Learned estimates of DFT results for known or invented materials (not simulated directly):

## triclinic C24H26O6S2 in P-1, No. 2
ML-r2SCAN+rVV10 results
effective mass of holes: 7.9 mₑ

## LiZn2GaS4 in Pc
ML-r2SCAN, averaged at 300 K, over all directions results
average hole effective mass: 1.09 mₑ

## monoclinic Cs2Cd3F8 in C2/m, No. 12
ML-r2SCAN meta-GGA results
effective mass of holes: 8.6 mₑ

## cubic BaSrMgWO6 in F-43m, No. 216
ML-r2SCAN meta-GGA results
effective mass of holes: 2.05 mₑ

## monoclinic ReGd2F6 in C2/c, No. 15
ML-r2SCAN+U+rVV10 results
effective mass of holes: 8.7 mₑ

## rhombohedral Ni6In2O9 in R-3, No. 148
ML-r2SCAN+U results
effective mass of holes: 3.4 mₑ

## tetragonal LuSeF in P4/nmm, No. 129
ML-r2SCAN meta-GGA results
effective mass of holes: 0.52 mₑ

## trigonal K3Bi2Br9 in P-3m1, No. 164
ML-r2SCAN+rVV10 results
effective mass of holes: 1.21 mₑ

## monoclinic SnBr4 in C2/m, No. 12
ML-r2SCAN+rVV10 results
effective mass of holes: 2.99 mₑ

## triclinic Si2AgTe4Ir in P-1, No. 2
ML-r2SCAN+rVV10 results
effective mass of holes: 0.50 mₑ

## cubic Rb2PbMnCl6 in Fm-3m, No. 225
ML-r2SCAN+U+rVV10 results
effective mass of holes: 0.99 mₑ

## orthorhombic Ti2GeO6 in Ibam, No. 72
ML-r2SCAN+rVV10 results
effective mass of holes: 3.6 mₑ

## cubic Ca2SiP in Fm-3m, No. 225
ML-r2SCAN+rVV10 results
effective mass of holes: 0.61 mₑ

## tetragonal Tl2Te5 in I4/m, No. 87
ML-r2SCAN+rVV10 results
effective mass of holes: 0.320 mₑ

## orthorhombic Mn3PdF8 in Cmmm, No. 65
ML-r2SCAN+U results
effective mass of holes: 3.8 mₑ

## Na3CrTe3 in P21/m
ML-r2SCAN+rVV10 results
effective mass of holes: 0.72 mₑ

## monoclinic HoSbF8 in P2_1/m, No. 11
ML-r2SCAN meta-GGA results
effective mass of holes: 16.0 mₑ

## Dy2HfO5 in P-1
ML-r2SCAN meta-GGA results
effective mass of holes: 3.07 mₑ

## orthorhombic RbLaCdS3 in Cmcm, No. 63
ML-r2SCAN+rVV10 results
effective mass of holes: 1.95 mₑ

## rhombohedral CaBi2S4 in R-3m, No. 166
ML-r2SCAN+rVV10 results
effective mass of holes: 0.93 mₑ

## monoclinic CsTlSnTe2 in C2/m, No. 12
ML-r2SCAN+rVV10 results
effective mass of holes: 0.81 mₑ

## monoclinic RaCoF5 in Cm, No. 8
ML-r2SCAN+U results
effective mass of holes: 14.7 mₑ

## tetragonal CuBe2GaSe4 in I-4, No. 82
ML-r2SCAN meta-GGA results
effective mass of holes: 0.78 mₑ

## KNa3Li2Te3Se6 in R32
ML-r2SCAN+rVV10 results
effective mass of holes: 1.13 mₑ

## rhombohedral Cs2NaScCl6 in R-3m, No. 166
ML-r2SCAN+rVV10 results
effective mass of holes: 3.04 mₑ

## monoclinic K2Rb4LaYI12 in P2_1, No. 4
ML-r2SCAN+rVV10 results
effective mass of holes: 5.5 mₑ

## monoclinic C13H14BrNO4 in C2, No. 5
ML-r2SCAN+rVV10 results
effective mass of holes: 10.1 mₑ

## tetragonal CeCaUO6 in P4_2nm, No. 102
ML-r2SCAN+U results
effective mass of holes: 2.29 mₑ

## rhombohedral Ca2ZrSnN4 in R-3m, No. 166
ML-r2SCAN+rVV10 results
effective mass of holes: 0.84 mₑ

## trigonal ZnCoMnF6 in P-31c, No. 163
ML-r2SCAN+U results
effective mass of holes: 8.2 mₑ

## Sb2TeSe3 in P1
ML-r2SCAN+rVV10 results
effective mass of holes: 0.47 mₑ

## ZnHfCl6 in R-3
ML-r2SCAN+rVV10 results
effective mass of holes: 2.28 mₑ